In₃AsP₂ (Cc), C incorporated on the P sublattice, at the allowed chemical potentials that minimize its formation energy; ML-r2SCAN+rVV10 with HSE06 band edges (remark: further charges may be stable); defect formation energy at mid-gap: 2.36 eV
a-SiO₂/a-HfO₂ interface with PbO_x interlayer; ML-DFT (r2SCAN) (remark: a learned potential made the glass; this method failed a lab check; the HfO2 is largely crystalline); ΔV_th: -0.914 V
Sc5Ta2Co2Si8Tc2 (P4/mmm), (111) surface; ML-DFT (PBEsol); WF: 4.15 eV
Nb₂NpHf₇Y₃N₁₃ (P2/c); ML-DFT (r2SCAN); ΔE_f: -1.80 eV per atom
Pb₂Cr₄SrBaO₁₀ (P2₁/m); ML-r2SCAN+U and HSE06; total (electronic + ionic) dielectric constant: 19.7
anti-rutile-structured Ti₂N(110)–Au(001) interface; ML-r2SCAN+rVV10 (remark: this method failed a lab check); W_sep: 3.49 J m-2
RbTlS2 (R-3m); ML-r2SCANh; high-frequency dielectric constant: 5.80
Li2La4YBiO12 (P-1); ML-DFT (r2SCAN); Tr(κ_L)/3 of the isotopically pure material at 300 K (BTE, r2SCAN functional): 2.31 W/m·K